Approximate values from a learned model for known or invented materials (not calculations).

a-Si$_{0.59}$Ta$_{0.24}$Al$_{0.17}$O$_{1.43}$N$_{0.403}$
functional: an ML model of a learned potential
ρ: 3.87 g cm⁻³

DyZn$_{4}$AlS$_{6}$ (101) (C222, No. 21)
functional: ML-r2SCAN
fluorine adsorption energy calculated with the r²SCAN functional: -1.85 eV

a-As$_{50}$Sb$_{6}$Se$_{25}$Te$_{19}$
functional: ML-r2SCAN+D3
remark: a learned potential made the glass
predicted electronic gap not counting tail states: 1.28 eV

Hf$_{3}$Sn (I4/mmm, No. 139)
functional: ML-PBEsol + SOC
electrical resistivity at 300 K: 49 μΩ·cm

a-B$_{21}$As$_{3}$S$_{39}$Te$_{37}$
functional: ML-r2SCAN+rVV10
remark: a learned potential made the glass
energy of formation ΔE$_{f}$: -0.24 eV atom⁻¹

Be3Al10HgSb6Te10 (P-43m)
functional: ML-HSEsol
static dielectric constant κ: 10.5

Li$_{2}$ZnSe$_{2}$ (P1, No. 1), for T = 300 K
functional: ML-r2SCAN+rVV10
lattice thermal conductivity without isotope scattering: 4.7 W/(m·K)

ordered AlSb$_{0.75}$As$_{0.25}$ (P-43m, No. 215), As/Sb site exchange, charge: 0
functional: ML-r2SCAN+rVV10
defect formation energy E$_{form}$ of a closely spaced antisite pair: -0.15 eV

hafnium nitride deposited on Ga$_{2}$AsP(001)
functional: ML-r2SCAN
interfacial energy: 1.14 J/m2

Ca2LuNbO6 (P21/c), neutral Lu vacancy, Lu-rich
functional: ML-r2SCAN+U
formation enthalpy: 13.45 eV

gallium arsenide/Ge$_{1-x}$Sn$_{x}$ (x = 0.09375) heterojunction on AlSb(001)
functional: ML-HSE06 + SOC
remark: this method failed a lab check
valence band step from Ge$_{0.90625}$Sn$_{0.09375}$ to GaAs: -0.40 eV

amorphous 51.5In$_{2}$O$_{3}$–22.7MgO–18.2ZnO–7.6SnO$_{2}$ (mol%)
functional: ML-r2SCAN
remark: a learned potential made the glass
low-frequency dielectric constant: 15.0

Dy$_{3}$SbO$_{3}$ (C2/m, No. 12), zirconium-on-dysprosium substitution
functional: ML-HSE06
remark: further charges may be stable; 4f levels left out
(0/-1) thermodynamic transition level above the valence band edge: 0.52 eV

BaLi$_{2}$Ca$_{3}$Be$_{2}$Ga$_{2}$Se$_{10}$ (10-1) (P2/c, No. 13)
functional: ML-r2SCAN+rVV10
surface formation energy: 0.54 J/m2

amorphous Si18S5In77
functional: ML-r2SCAN with HSE06's shift
remark: a learned potential made the glass; this method failed a lab check
predicted E$_{g}$ (Tauc): 0.73 eV

Mg$_{x}$Zn$_{1-x}$O (x = 0.3125)/Al$_{x}$Ga$_{1-x}$N (x = 0.5) heterojunction on ZnO(0001)
functional: ML-HSE06 + SOC
remark: this method failed a lab check
valence band step from Al$_{0.5}$Ga$_{0.5}$N to Mg$_{0.3125}$Zn$_{0.6875}$O: 0.03 eV